# Estimates from a network trained on simulations for materials that may not exist (not simulated directly)

[ML-r2SCAN meta-GGA] interface between Al3Sn and amorphous SiO2 (remark: a learned potential made the glass; this method failed a lab check): metal gate effective work function = 4.04 eV
[ML-r2SCAN meta-GGA] interface between crystalline Pt3Hf and amorphous Al2O3, with 2 interfacial O atoms per nm² (remark: a learned potential made the glass; this method failed a lab check): metal gate effective work function = 4.97 eV
[ML-r2SCAN meta-GGA] interface between Ba3Rh and amorphous SiO2 (remark: a learned potential made the glass; this method failed a lab check): metal gate effective work function = 2.79 eV
[ML-r2SCAN meta-GGA] OsLu on amorphous ZrO2 (remark: a learned potential made the glass; this method failed a lab check): metal gate effective work function = 3.58 eV
[ML-r2SCAN meta-GGA] interface between Au3Ti and amorphous HfO2 (remark: a learned potential made the glass; this method failed a lab check): metal gate effective work function = 4.03 eV
[ML-r2SCAN meta-GGA] interface between crystalline TaW and amorphous ZrO2, with 7 interfacial O atoms per nm² (remark: a learned potential made the glass; this method failed a lab check): metal gate effective work function = 4.05 eV
[ML-r2SCAN meta-GGA] interface between largely disordered RuW and amorphous HfO2, with 7 interfacial O atoms per nm² (remark: a learned potential made the glass; this method failed a lab check): metal gate effective work function = 4.95 eV
[ML-r2SCAN meta-GGA] VMo on amorphous HfO2 (remark: a learned potential made the glass; this method failed a lab check): metal gate effective work function = 3.81 eV
[ML-r2SCAN meta-GGA] crystalline Ti3SiN4 on amorphous HfO2 with 7 O/nm² between them (remark: a learned potential made the glass; this method failed a lab check): metal gate effective work function = 5.20 eV
[ML-r2SCAN meta-GGA] largely disordered Ti3Ta on amorphous ZrO2 (remark: a learned potential made the glass; this method failed a lab check): metal gate effective work function = 3.62 eV
[ML-r2SCAN meta-GGA] interface between Ba3Ca and amorphous HfO2, with 4.5 interfacial O atoms per nm² (remark: a learned potential made the glass; this method failed a lab check): metal gate effective work function = 3.31 eV
[ML-r2SCAN meta-GGA] interface between CuTl and amorphous ZrO2 (remark: a learned potential made the glass; this method failed a lab check): metal gate effective work function = 3.98 eV
[ML-r2SCAN meta-GGA] interface between PtSi and amorphous HfO2, with 2 interfacial O atoms per nm² (remark: a learned potential made the glass; this method failed a lab check): metal gate effective work function = 4.29 eV
[ML-r2SCAN meta-GGA] interface between crystalline Ag3Pt and amorphous HfO2, with 7 interfacial O atoms per nm² (remark: a learned potential made the glass; this method failed a lab check): metal gate effective work function = 6.37 eV
[ML-r2SCAN meta-GGA] interface between WOs3 and amorphous ZrO2 (remark: a learned potential made the glass; this method failed a lab check): metal gate effective work function = 4.39 eV
[ML-r2SCAN meta-GGA] interface between crystalline Y and amorphous ZrO2 (remark: a learned potential made the glass; this method failed a lab check): metal gate effective work function = 3.51 eV